{"compound": "a-Hf12.5Al9.5Sr8.7Zr7.2O62.2", "method": "ML-r2SCAN with HSE06's shift", "remark": "a learned potential made the glass; this method failed a lab check", "predicted Tauc gap [eV]": 5.50}
{"compound": "a-Ta17.9Te12.4O69.7", "method": "ML-r2SCAN with HSE06's shift", "remark": "a learned potential made the glass; this method failed a lab check", "predicted Tauc gap [eV]": 4.04}